Rough figures, taken from calculations and perturbed at random.

If approximate r2SCAN (VASP, relaxed) is used for a-Ti$_{0.50}$Si$_{0.50}$/Si (contact sample 23, dopant: Se_Si, plane 2, site 1, NN: 4 Si), the resulting shift of the electron barrier is about -0.2 eV.
The migration barrier (in all three dimensions) that approximate DFT (r2SCAN) assigns to migration of the He interstitial in bixbyite Sc$_{2}$O$_{3}$ (q=0) is 1.0 eV.
What does approximate r2SCAN+rVV10 give for the unrelaxed work of separation of Cd(0001)/1L-h-BN? 0.2 J/m².
Within approximate hybrid DFT (HSE06), the segregation energy (from the interior of Si) for Sn in place of Ge or Si at the interface of Si0.5Ge0.5 on Si(110) (1.19×10¹⁴ per cm²) (remark: the alloy is an ordered stand-in) comes to 0.0 eV.
Entry for a nearest-neighbor Va$_{As}$–Sn$_{In}$ pair in CuAu-I ordered In$_{0.5}$Ga$_{0.5}$As (P$\bar{4}$m2, no. 115, atomically ordered alloy): approximate hybrid DFT (HSE06) binding energy (positive if they attract) (between neutral defects) = about 0.03 eV.
Property: electron barrier from the first layer into the second; system: the junction between Ge and AlAs$_{0.9375}$P$_{0.0625}$ grown on Ge(110) (remark: this method failed a lab check: barrier for electrons); approximate HSE06 with spin–orbit coupling value: about 0.01 eV.
[approximate DFT (r2SCAN)] The transition level above valence band (+2/+1) for a nearest-neighbor Si$_{Ge}$–S$_{Ge}$ pair in Ge is 0.2 eV.
